Machine-learning estimates, not calculations

Formula & Symmetry & Case & Method & Result \\
\hline
wurtzite GaN & P63mc & C_Ga substitutional defect in the first coordination shell of the F_i defect & ML-predicted HSE06 & stabilization energy of the pair in C_Ga(+1) + F_i(-1) → C_Ga–F_i(0) 1.48 eV \\
bixbyite In2O3 & Ia-3 & Mo at an In site paired with a Ta atom occupying an In site & ML-estimated HSE06 & pair binding energy at total charge +5 -1.78 eV \\